InGaP$_{2}$ (110) with a NiSi overlayer
functional: ML-r2SCAN meta-GGA
specific interface energy γ$_{i}$: 1.20 J m-2

N-terminated diamond (111) with a Re$_{2}$P overlayer
functional: ML-r2SCAN meta-GGA
specific interface energy γ$_{i}$: 4.88 J m-2